Values estimated by a neural network (not calculations):

Calculations on SrGa3CoRu (P6_3/mmc, hexagonal) with ML-r2SCAN meta-GGA yield an ε2^inter(0.75 eV) of 38.4.
Calculations on Li3Ca2TaO6 (C2/m, monoclinic) with ML-r2SCAN meta-GGA yield a birefringence of 0.069.